Surrogate-model predictions

ML-r²SCAN+rVV10 predicts that the P-3m1 Li2CeP2(10-11)/P21/m vanadium pentoxide (001) interface has a work of separation of 0.9 J/m^2.

ML-r²SCAN+rVV10 predicts that the Pm-3m VIr3(111)/P63/mmc Ta2GaC(0001) interface has a work of separation of 6.1 J/m^2.

ML-r²SCAN+rVV10 predicts that the R-3c alumina(0001)/P-3m1 SrMg2Bi2(0001) interface has a work of separation of 2 J/m^2.

ML-r²SCAN+rVV10 gives I41/amd YSi2(001) on P63/mmc MnTe(10-12) (remark: this method failed a lab check: work of separation) a work of separation of 1 J/m^2.

ML-r²SCAN+rVV10 gives the Fm-3m platinum(111)/F-43m zinc sulfide (100) interface (remark: this method failed a lab check: work of separation) a work of separation of 2.3 J/m^2.

ML-r²SCAN+rVV10 predicts that P63/mmc Hf(10-10) on P63/mmc Lu(0001) has a work of separation of 3.3 J/m^2.

ML-r²SCAN+rVV10 predicts that the Pnma Pt2Ge3(001)/R-3m PtTe(0001) interface has a work of separation of 0.9 J/m^2.

ML-r²SCAN+rVV10 gives the I-42m V3S(110)/I4/mmm Na4OI2(001) interface (remark: this method failed a lab check: work of separation) a work of separation of 0.4 J/m^2.

ML-r²SCAN+rVV10 predicts that the P6/mmm yttrium disilicide (11-20)/P21/m molybdenum ditelluride (001) interface has a work of separation of 0.5 J/m^2.

ML-r²SCAN+rVV10 gives the Pbcn divanadium carbide (010)/Im-3m vanadium(110) interface a work of separation of 5.2 J/m^2.

ML-r²SCAN+rVV10 predicts that Pm-3m HoTl(111) on P4/nmm BaHBr(001) (remark: this method failed a lab check: work of separation) has a work of separation of 0.5 J/m^2.

ML-r²SCAN+rVV10 gives Pmn21 Cu2ZnSiS4(010) on P21/m V2O5(001) a work of separation of 0.5 J/m^2.

ML-r²SCAN+rVV10 predicts that the Pm-3m NdCd(110)/I-42d CaGeN2(110) interface (remark: this method failed a lab check: work of separation) has a work of separation of 2 J/m^2.

ML-r²SCAN+rVV10 gives the F-43m indium phosphide (110)/Fd-3m zinc thioaluminate (110) interface a work of separation of 0.6 J/m^2.

ML-r²SCAN+rVV10 predicts that the Fd-3m HfMo2(100)/R32 nickel subsulfide (10-11) interface has a work of separation of 3.6 J/m^2.

ML-r²SCAN+rVV10 predicts that Pm-3m TbMg(100) on Pna21 CdP2(100) (remark: this method failed a lab check: work of separation) has a work of separation of 2.3 J/m^2.

ML-r²SCAN+rVV10 predicts that Pnma MoO3(100) on P4/nmm TmOI(001) has a work of separation of 0.2 J/m^2.

ML-r²SCAN+rVV10 predicts that Pm-3m LaSn3(100) on P6422 TaSi2(10-10) has a work of separation of 2.2 J/m^2.

ML-r²SCAN+rVV10 gives potassium(110) on beryllium aluminate (100) (olivine type) (remark: this method failed a lab check: a work of adhesion's change between two substrates) a work of separation of 1 J/m^2.

ML-r²SCAN+rVV10 gives the Pm-3m TbHg(110)/P3221 silica(10-10) interface (remark: this method failed a lab check: work of separation) a work of separation of 3 J/m^2.

ML-r²SCAN+rVV10 predicts that the P63mc KSnAs(10-10)/Fm-3m magnesium oxide (100) interface has a work of separation of 0.4 J/m^2.

ML-r²SCAN+rVV10 gives Pm-3m SrHg(100) on P-3m1 SrMg2N2(10-11) (remark: this method failed a lab check: work of separation) a work of separation of 0.8 J/m^2.

ML-r²SCAN+rVV10 predicts that the Pnma zirconium monogermanide (110)/Pm-3m TmIn3(110) interface has a work of separation of 2 J/m^2.

ML-r²SCAN+rVV10 gives the Fm-3m cobalt(100)/Pm-3m TiRu(110) interface a work of separation of 5.1 J/m^2.

ML-r²SCAN+rVV10 predicts that the I4/mmm Sr4P2O(101)/P42/mnm tin dioxide (101) interface has a work of separation of 1.8 J/m^2.

ML-r²SCAN+rVV10 predicts that the Im-3m lithium(110)/Pm-3m LaCd(100) interface has a work of separation of 1.4 J/m^2.

ML-r²SCAN+rVV10 predicts that the Pa-3 ruthenium diselenide (100)/Fd-3m zinc gallate (100) interface has a work of separation of 1.7 J/m^2.

ML-r²SCAN+rVV10 predicts that the R-3c nickel carbide (10-14)/I41/a BaAu2O4(112) interface (remark: this method failed a lab check: work of separation) has a work of separation of 3.6 J/m^2.

ML-r²SCAN+rVV10 predicts that the Fm-3m gold(111)/Pnnm iron diarsenide (010) interface (remark: this method failed a lab check: work of separation) has a work of separation of 1.7 J/m^2.

ML-r²SCAN+rVV10 gives the I4/mcm thallium indium ditelluride (110)/Pbcn calcium metaborate (001) interface a work of separation of 0.3 J/m^2.

ML-r²SCAN+rVV10 gives Im-3m Na(110) on Pm-3m BaNbO3(100) a work of separation of 0.8 J/m^2.

ML-r²SCAN+rVV10 gives the P-62m Pt2Ge(10-10)/Pa-3 magnesium ditelluride (100) interface (remark: this method failed a lab check: work of separation) a work of separation of 1.4 J/m^2.